Values estimated by a neural network for real and hypothetical materials:

## Ia-3 La2O3(110) on Fm-3m CeO2(111)
ML-r2SCAN+rVV10 results
remark: this method failed a lab check
work of interfacial separation: 1.36 J/m²

## gallium antimonide (110) [F4̄3m] grown on thallium bromide (110) [Pm3̄m]
ML-r2SCAN+rVV10 results
remark: this method failed a lab check
work of interfacial separation: 0.43 J/m²